These calculated values have been blurred a little, so none is exact.

As for In on Hf's site next to N on O's site in monoclinic HfO2 (P21/c), the binding energy E$_{b}$ (positive means attraction) for neutral defects with approximate HSE06 comes out at about 1.78 eV.
With exchange and correlation described by approximate PBE0, the charge-state transition level (+/0) referenced to the VBM for the oxygen vacancy (V$_{O}$) in monoclinic O$_{2}$Zr (P2$_{1}$/c) is 4.4 eV.
Note that the approximate r²SCAN highest saddle-point energy for solute jumps for vacancy-mediated phosphorus diffusion on the silicon sublattice in orthorhombic NiSi is 1.22 eV.
We report the approximate HSE06 with spin–orbit coupling valence band offset E$_{v}$(Al$_{0.5}$Ga$_{0.5}$As$_{0.75}$Sb$_{0.25}$) − E$_{v}$(Al$_{0.875}$Ga$_{0.125}$As$_{0.3125}$Sb$_{0.6875}$) for an Al$_{0.5}$Ga$_{0.5}$As$_{0.75}$Sb$_{0.25}$/Al$_{0.875}$Ga$_{0.125}$As$_{0.3125}$Sb$_{0.6875}$ heterostructure on InP(001) as -0.3 eV.
Approximate r2SCAN+rVV10 with HSE06 band edges | ZrSSe on WTeS (remark: this method failed a lab check: barrier for holes) | valence band offset E$_{v}$(WTeS) − E$_{v}$(ZrSSe) | 0.32 eV
As for Hf(0001) on TaIr$_{3}$(111), the interface separation energy with approximate r2SCAN+rVV10 comes out at about 5.20 J/m2.
The value we adopt for the approximate r²SCAN lowest site segregation energy ΔE$_{seg}$ of Al solute in Pd at 800 K is about -0.63 eV.
The approximate PBE0 result for the charge-state transition level (+/0) referenced to the VBM of Ge on Al's site next to Mg on Al's site in α-Al2O3 (R-3c) is 0.59 eV.
Result for an Al$_{0.0625}$In$_{0.9375}$As/In$_{0.9375}$Al$_{0.0625}$As$_{0.625}$P$_{0.375}$ heterostructure on InAs$_{0.5625}$P$_{0.4375}$(001), approximate HSE06 with spin–orbit coupling level, conduction band offset E$_{c}$(In$_{0.9375}$Al$_{0.0625}$As$_{0.625}$P$_{0.375}$) − E$_{c}$(In$_{0.9375}$Al$_{0.0625}$As): 0.27 eV.
With approximate r²SCAN, the energy of the lowest-lying structure found with net charge -2 and pair distance 3.11 Å, referenced to the closest pair for carbon on the nitrogen site paired with boron on the silicon site (C$_{N}$–B$_{Si}$) in beta-N$_{4}$Si$_{3}$ (P6$_{3}$/m) is -0.02 eV.
Approximate HSE06 with spin–orbit coupling predicts the valence band offset E$_{v}$(AlP$_{0.75}$Sb$_{0.25}$) − E$_{v}$(Ge) for an AlSb$_{0.25}$P$_{0.75}$/Ge heterostructure on Ge(110) to be -0.8 eV.
For Sb for Si in plane 1 (site 1, with 3 Ti and 3 Si as neighbours) at a contact of amorphous Ti0.50Si0.50 on Si, sample 11, the change in electron Schottky barrier height expected from approximate r2SCAN (Ansatz, unrelaxed, spin orbit: False) is about 0.03 eV.
With the approximate r²SCAN functional, the segregation energy normalized by the number of defects for a Σ5(210) grain boundary in Cu with C in hole 1 works out to about -0.44 eV.
For the Pt$_{2}$Si$_{3}$(0001)/Ca$_{4}$Bi$_{2}$O(001) contact (remark: this method failed a lab check: a barrier's change between two metals on one substrate), the approximate r2SCAN+rVV10 with HSE06 band edges φ$_{Bn}$ is 0.95 eV.
What does approximate r2SCAN+rVV10 with HSE06 band edges give for the φ$_{Bn}$ of the Hf$_{3}$AlN(021)/MgSiAs$_{2}$(101) contact (remark: this method failed a lab check: a barrier's change between two metals on one substrate)? 0.7 eV.
Approximate r2SCAN with HSE06 band edges | TaRh3 on GaAs(001) (remark: this method failed its lab check) | φ$_{Bn}$ | 0.73 eV
For a system consisting of interstitial F next to interstitial F in diamond cubic Si (Fd-3m), the approximate HSE06 charge-state transition level (2+/0) referenced to the VBM is -0.1 eV.
